compound	symmetry	method	estimated band gap [eV]
CaLa<sub>2</sub>Gd<sub>2</sub>SrSi<sub>2</sub>O<sub>12</sub>	I4<sub>1</sub>/acd, No. 142	ML-hybrid DFT (HSE06)	5.51
CaBe<sub>2</sub>F<sub>6</sub>	C2/c, No. 15	ML-hybrid DFT (HSE06)	9.96
CuMgInTe<sub>3</sub>	C222<sub>1</sub>, No. 20	ML-hybrid DFT (HSE06)	1.58
AgCuSb2Te2S2	Pm	ML-hybrid DFT (HSE06)	0.69
PbBa<sub>2</sub>MnS<sub>4</sub>	I-42m, No. 121	ML-hybrid DFT (HSE06)	2.47
LiZrPtTl	F-43m, No. 216	ML-hybrid DFT (HSE06)	1.40
AgBi6O4(PO4)4	P-1	ML-hybrid DFT (HSE06)	1.64
La3AsTe3	Pm-3m	ML-HSE06 with spin-orbit coupling	0.03
PtCaSnO6	P42nm	ML-hybrid DFT (HSE06)	0.85
As<sub>6</sub>P<sub>2</sub>S<sub>3</sub>O<sub>9</sub>	P2<sub>1</sub>/c, No. 14	ML-GW (G0W0@r2SCAN)	4.77
CsRb<sub>3</sub>O<sub>4</sub>F<sub>2</sub>	C2/m, No. 12	ML-hybrid DFT (HSE06)	2.17
FrBiMnCl6	P312	ML-hybrid DFT (HSE06)	4.59